Machine-learning estimates, not calculations

compound & theory & remark & result \\
\hline
SiC2N4(111) with a Ti2InN(0001) overlayer & estimated r2SCAN+rVV10 & this method failed a lab check: work of separation & work per unit area to separate the interface into two free surfaces 2.44 J m⁻² \\
chromium nitride (100) with a cadmium germanium arsenide (100) overlayer & estimated r2SCAN+rVV10 & - & work per unit area to separate the interface into two free surfaces 0.98 J m⁻² \\
magnesium niobate (100) with a BaAg5(0001) overlayer & estimated r2SCAN+rVV10 & this method failed a lab check: work of separation & work per unit area to separate the interface into two free surfaces 1.81 J m⁻² \\
neodymium oxide (0001) with a magnesium germanide (111) overlayer & estimated r2SCAN+rVV10 & - & work per unit area to separate the interface into two free surfaces 0.91 J m⁻² \\
Fm-3m Ag(100) on Fm-3m GdSb(100) & estimated r2SCAN+rVV10 & - & work per unit area to separate the interface into two free surfaces 1.5 J m⁻² \\
lithium telluride (111) with a LiC(112) overlayer & estimated r2SCAN+rVV10 & - & work per unit area to separate the interface into two free surfaces 0.61 J m⁻² \\
palladium monogermanide (101) with a ZrNi3(10-10) overlayer & estimated r2SCAN+rVV10 & - & work per unit area to separate the interface into two free surfaces 3.35 J m⁻² \\
rubidium oxide (110) with a LiC(112) overlayer & estimated r2SCAN+rVV10 & - & work per unit area to separate the interface into two free surfaces 0.74 J m⁻² \\
Fm-3m GeTe(100) on I4/mmm Ca4P2O(001) & estimated r2SCAN+rVV10 & - & work per unit area to separate the interface into two free surfaces 0.91 J m⁻² \\
rhodium monotelluride (10-11) with a platinum silicide (100) overlayer & estimated r2SCAN+rVV10 & - & work per unit area to separate the interface into two free surfaces 2.45 J m⁻² \\
SrPd2(100) with a tantalum monoboride (111) overlayer & estimated r2SCAN+rVV10 & - & work per unit area to separate the interface into two free surfaces 2.96 J m⁻² \\
potassium tetrachloropalladate(II) (111) with a strontium orthotitanate (001) overlayer & estimated r2SCAN+rVV10 & - & work per unit area to separate the interface into two free surfaces 0.31 J m⁻² \\
indium(001) with a bismuth iridate (100) overlayer & estimated r2SCAN+rVV10 & - & work per unit area to separate the interface into two free surfaces 2.04 J m⁻² \\
InGaP2(100) [zincblende (110)] with a chromium(100) overlayer & estimated r2SCAN+rVV10 & this method failed a lab check: work of separation & work per unit area to separate the interface into two free surfaces 2.46 J m⁻² \\
Im-3m Na(110) on I4/mmm Gd2BiO2(001) & estimated r2SCAN+rVV10 & - & work per unit area to separate the interface into two free surfaces 1.42 J m⁻² \\
Nb2Se(001) with a SrMg(110) overlayer & estimated r2SCAN+rVV10 & - & work per unit area to separate the interface into two free surfaces 1.29 J m⁻² \\
Cu2ZnGeTe4(001) with a SrCuAs(10-10) overlayer & estimated r2SCAN+rVV10 & - & work per unit area to separate the interface into two free surfaces 1.35 J m⁻² \\
TaNi2(110) with a TbMg(110) overlayer & estimated r2SCAN+rVV10 & - & work per unit area to separate the interface into two free surfaces 3.18 J m⁻² \\
Im-3m Nb(111) on P63/mmc Ti2InN(0001) & estimated r2SCAN+rVV10 & - & work per unit area to separate the interface into two free surfaces 4.01 J m⁻² \\
interface between CuPd(110) and Mg-terminated potassium magnesium fluoride (001) (cubic perovskite type) & estimated r2SCAN+rVV10 & this method failed a lab check: a work of adhesion's change between two substrates & reversible work per unit area to separate the interface into two free surfaces 0.6 J m⁻² \\
InGaO3(10-12) with an AuSn4(110) overlayer & estimated r2SCAN+rVV10 & this method failed a lab check: work of separation & work per unit area to separate the interface into two free surfaces 1.16 J m⁻² \\
lithium bromide (100) with a cadmium cyanamide (01-12) overlayer & estimated r2SCAN+rVV10 & - & work per unit area to separate the interface into two free surfaces 0.37 J m⁻² \\
calcium metaniobate (100) with a LaMg(110) overlayer & estimated r2SCAN+rVV10 & this method failed a lab check: work of separation & work per unit area to separate the interface into two free surfaces 1.22 J m⁻² \\
Fm-3m Pd(110) on Pnma Sb2Se3(100) & estimated r2SCAN+rVV10 & this method failed a lab check: work of separation & work per unit area to separate the interface into two free surfaces 2.12 J m⁻² \\